Surrogate-model predictions

- NdSF(001) [P4/nmm] on top of BaMoO₄(001) [I4₁/a]: ML-r2SCAN+rVV10 ideal work of separation 1 J/m2
- Fm-3m Au(111) on Pbca ZnAs(001): ML-r2SCAN+rVV10 (remark: this method failed a lab check: work of separation) ideal work of separation 1.3 J/m2